amorphous Y45La31Ta17Sb7 oxide was studied in ML-r²SCAN (remark: a learned potential made the glass), where its formation energy equals -3.36 eV/atom.
Within ML-r²SCAN+D3, amorphous Sb28S64Te8 (remark: a learned potential made the glass) is found to have a formation energy of -0.09 eV/atom.
Tl9Ge20Te15Se56 glass (at.%) was studied in ML-r²SCAN+D3 (remark: a learned potential made the glass), where its formation energy equals -0.15 eV/atom.
Within ML-r²SCAN, amorphous Si61Al29Sc10 oxynitride with 27% N (remark: a learned potential made the glass) is found to have a formation energy of -2.47 eV/atom.
amorphous As25Si17Te58 was studied in ML-r²SCAN+D3 (remark: a learned potential made the glass), where its formation energy equals 0.07 eV/atom.
Within ML-r²SCAN, SiO2–Ta2O5–TiO2 glass (64 mol% SiO2, 16.3 mol% Ta2O5, 19.8 mol% TiO2) (remark: a learned potential made the glass) is found to have a formation energy of -2.93 eV/atom.
Ge15Te12Se73 glass (at.%) was studied in ML-r²SCAN+D3 (remark: a learned potential made the glass), where its formation energy equals -0.03 eV/atom.
Within ML-r²SCAN+D3, Ga6Ge6Se88 glass (at.%) (remark: a learned potential made the glass) is found to have a formation energy of -0.05 eV/atom.
Within ML-r²SCAN+D3, Si22Se78 glass (at.%) (remark: a learned potential made the glass) is found to have a formation energy of -0.23 eV/atom.
Ge44Si4Te36S16 glass (at.%) was studied in ML-r²SCAN+D3 (remark: a learned potential made the glass), where its formation energy equals -0.03 eV/atom.
SiO2–Sc2O3 glass (81.7 mol% SiO2, 18.3 mol% Sc2O3) was studied in ML-r²SCAN (remark: a learned potential made the glass), where its formation energy equals -3.12 eV/atom.
Within ML-r²SCAN, amorphous Sb94Sr6 oxynitride with 35% N (remark: a learned potential made the glass) is found to have a formation energy of -1.20 eV/atom.
Ge8As8Sb12Se72 glass (at.%) was studied in ML-r²SCAN+D3 (remark: a learned potential made the glass), where its formation energy equals -0.08 eV/atom.
As9Sb19Se72 glass (at.%) was studied in ML-r²SCAN+D3 (remark: a learned potential made the glass), where its formation energy equals -0.05 eV/atom.
Ge35Si23S42 glass (at.%) was studied in ML-r²SCAN+D3 (remark: a learned potential made the glass), where its formation energy equals -0.22 eV/atom.
amorphous SiLaOxNy (Si:La = 88:12, O:N = 91:9) was studied in ML-r²SCAN (remark: a learned potential made the glass), where its formation energy equals -2.80 eV/atom.
Ga11Si7Se28S54 glass (at.%) was studied in ML-r²SCAN+D3 (remark: a learned potential made the glass), where its formation energy equals -0.22 eV/atom.
Within ML-r²SCAN+D3, Ge29Sb12Te16Se43 glass (at.%) (remark: a learned potential made the glass) is found to have a formation energy of -0.11 eV/atom.
amorphous Si64La20Ti16 oxynitride with 12% N was studied in ML-r²SCAN (remark: a learned potential made the glass), where its formation energy equals -2.87 eV/atom.
Within ML-r²SCAN, MgO–Al2O3–SiO2 glass (69.5 mol% MgO, 19.8 mol% Al2O3, 10.8 mol% SiO2) (remark: a learned potential made the glass) is found to have a formation energy of -2.94 eV/atom.
Within ML-r²SCAN, amorphous Si76O24 oxynitride with 17% N (remark: a learned potential made the glass) is found to have a formation energy of -2.60 eV/atom.
Within ML-r²SCAN, Sr0.46Si0.3Mg0.24O0.9N0.27 glass (remark: a learned potential made the glass) is found to have a formation energy of -2.56 eV/atom.
As16Sb3Te29S52 glass (at.%) was studied in ML-r²SCAN+D3 (remark: a learned potential made the glass), where its formation energy equals 0.02 eV/atom.
La0.55Si0.37Ti0.08O1.23N0.33 glass was studied in ML-r²SCAN (remark: a learned potential made the glass), where its formation energy equals -2.98 eV/atom.
Ge9As47Sb13Se31 glass (at.%) was studied in ML-r²SCAN+D3 (remark: a learned potential made the glass), where its formation energy equals 0.01 eV/atom.
Within ML-r²SCAN+D3, Ge64Si14Se22 glass (at.%) (remark: a learned potential made the glass) is found to have a formation energy of -0.08 eV/atom.
Within ML-r²SCAN, amorphous As53La40Ga7 oxide (remark: a learned potential made the glass) is found to have a formation energy of -2.66 eV/atom.
Within ML-r²SCAN+D3, As27Sb32Se34S7 glass (at.%) (remark: a learned potential made the glass) is found to have a formation energy of -0.06 eV/atom.
Si0.7Ti0.3O1.17N0.55 glass was studied in ML-r²SCAN (remark: a learned potential made the glass), where its formation energy equals -2.27 eV/atom.
Within ML-r²SCAN, Sc2O3–SiO2–Al2O3 glass (30.3 mol% Sc2O3, 59.2 mol% SiO2, 10.6 mol% Al2O3) (remark: a learned potential made the glass) is found to have a formation energy of -3.25 eV/atom.
Within ML-r²SCAN, amorphous La42Pt30Si28 oxide (remark: a learned potential made the glass) is found to have a formation energy of -2.84 eV/atom.
Ge21Si37Se42 glass (at.%) was studied in ML-r²SCAN+D3 (remark: a learned potential made the glass), where its formation energy equals -0.16 eV/atom.